Properties predicted by machine learning for real and hypothetical materials

compound & space group & case & functional & remark & result \\
\hline
K2NaIrBr6 & R-3 & - & ML-r2SCAN+rVV10 & - & estimated band gap 1.94 eV \\
Fe4Rh3Ir9 & P-31m & - & ML-r2SCAN meta-GGA & - & estimated band gap 0.00 eV \\
film of crystalline TaN on a-SiO2 & - & - & ML-r2SCAN meta-GGA & a learned potential made the glass; this method failed a lab check & effective work function 4.78 eV \\
Au in Pt at 700 K & - & - & ML-r2SCAN meta-GGA & - & free energy of segregation to grain boundaries -0.15 eV \\
SnS3 & P-1 & As-for-S substitution & ML-HSE06 hybrid DFT & further charges may be stable & transition level above valence band (0/-1) 0.87 eV \\
film of HfNi on a-HfO2 & - & - & ML-r2SCAN meta-GGA & a learned potential made the glass; this method failed a lab check & effective work function 3.57 eV \\
BaPd2As & I41/amd & - & ML-r2SCAN meta-GGA & - & shear modulus 20.0 GPa \\
Mg4Cu6Si2GeAu2 & P3m1 & - & ML-r2SCAN meta-GGA & - & plasma frequency 5.37 eV \\
Ca3IrN3 (10-10) & P6_3/m & - & ML-r2SCAN+rVV10 & - & work function 2.91 eV \\
La3YAu4 & Im-3m & - & ML-r2SCAN meta-GGA & - & shear modulus 21.0 GPa \\
Y5Si3(10-10) with a K2PtS2(001) overlayer, lattice match 3 & - & - & ML-r2SCAN+rVV10 & this method failed a lab check & work of separation 1.12 J/m² \\
Ac(100) contact to Zr3GeO8(001) & - & - & ML-r2SCAN+rVV10 with HSE06 band edges & this method failed a lab check & electron barrier 1.11 eV \\
LaSe/InAs(110) Schottky contact & - & - & ML-r2SCAN meta-GGA & - & interface energy 0.26 J/m² \\
HfO(SO4) & C2/c & - & ML-r2SCAN+U & - & bulk modulus 80 GPa \\
a-Y2O3-SiO2-GeO2-BaO (molar ratio 18.3:34.3:24.9:22.5) & - & - & ML-r2SCAN+rVV10 & a learned potential made the glass & formation energy -3.08 eV/atom \\
CdGeAs2 & I-42d & P on As's site, in the growth that favours it most & ML-r2SCAN+rVV10 with HSE06 band edges & further charges may be stable & formation energy with Fermi level in mid gap 0.05 eV \\